Machine-learning estimates, not calculations

Compound & Method & Remark & Work of separation [J/m²] \\
\hline
tetragonal ditantalum boride (101)/cubic nickel oxide (100) junction & surrogate r2SCAN+rVV10 & this method failed a lab check: work of separation & 2.36 \\
orthorhombic Ba2ZnSb2 (010)/tetragonal germanium dioxide (100) junction & surrogate r2SCAN+rVV10 & - & 0.76 \\